Estimated by a model fitted to DFT

Calculations on Ba on Hf's site next to interstitial N in monoclinic HfO2 with estimated HSE06 yield a pair binding energy at total charge +3 of 1.14 eV.